Machine-learning estimates, not calculations

compound  method  remark  W_sep [J/m2]
Pt (111) (Fm-3m)/CdS (0001)B (P6_3mc)  surrogate r2SCAN+rVV10  this method failed a lab check: work of separation  1.9
Pb3O4 (100) (Pbam)/BiGaO3 (100) (Pcca)  surrogate r2SCAN+rVV10  -  0.7
Fm-3m Ni(110) on Fm-3m Rh(100)  surrogate r2SCAN+rVV10  -  4.3
Ga2O3 (0001) (corundum type) with a Li (110) overlayer  surrogate r2SCAN+rVV10  this method failed a lab check: a work of adhesion's change between two substrates  2.6
P4/mmm NbIr(110) on Cmcm Pd3S(001)  surrogate r2SCAN+rVV10  -  3.8
NbP (001) (I4_1md)/Li (110) (Im-3m)  surrogate r2SCAN+rVV10  -  2.1
FeNi3 (111) (Pm-3m)/LiPd (10-10) (P-6m2)  surrogate r2SCAN+rVV10  -  3.4
NbP (001) (I4_1md)/Mo3Ge (100) (Pm-3n)  surrogate r2SCAN+rVV10  -  4.9
PtGe (101) (Pnma)/Cu (111) (Fm-3m)  surrogate r2SCAN+rVV10  -  2.8
NiTe2 (0001) (P-3m1)/NiSb (10-10) (P6_3/mmc)  surrogate r2SCAN+rVV10  -  0.6
P-6m2 TaN(10-10) on Pm-3m ZrIr3(111)  surrogate r2SCAN+rVV10  -  2.7
P63/mmc Ru(0001) on Fm-3m LaMg3(111)  surrogate r2SCAN+rVV10  -  3.3
Sr(001) on GaN(10−10) (wurtzite structure)  surrogate r2SCAN+rVV10  this method failed its lab check  1.6
Nb4O5 (101) (P4_2/nmc)/Pd3Te2 (110) (Cmcm)  surrogate r2SCAN+rVV10  -  2